Neural-network predictions for possibly hypothetical materials (not calculations):

Calculations on hexagonal V4GaC2 [P63/mmc, #194] with ML-r²SCAN+rVV10 (remark: without LO-TO splitting) yield a highest-frequency Γ mode without LO–TO splitting of 728 cm^-1.

Calculations on triclinic SrMgTe2 [P1, #1] with ML-DFT (r2SCAN) yield a modulus of rigidity (G) of 13.2 GPa.

Calculations on a Fe3Ge/Ge(111) Schottky contact with ML-DFT (r2SCAN) yield an interface energy E_int of 1.95 J/m^2.

With ML-r²SCAN with HSE06 band edges, we obtain for a NbN/4H-SiC(0001) Schottky contact (remark: this method failed a lab check) an n-type barrier height of 1.48 eV.

With ML-r²SCAN, quasi-harmonic to first order, we obtain for cubic strontium hexaboride [Pm-3m, #221] an average linear CTE at 300 K (r2SCAN) of 4.9 ppm/K.

Calculations on the CdTe(100)/BaS3(001) interface with ML-r²SCAN+rVV10 (remark: this method failed a lab check) yield an interfacial work of separation of 0.56 J/m^2.

With ML-DD-r²SCANH with spin-orbit coupling, we obtain for cubic sulfuric anhydride [Im-3, #204] a predicted energy gap of 9.34 eV.

Calculations on Ca2Mg2SnS5 [P-1] with ML-DFT (r2SCAN) yield a r2SCAN electronic dielectric constant of 6.29.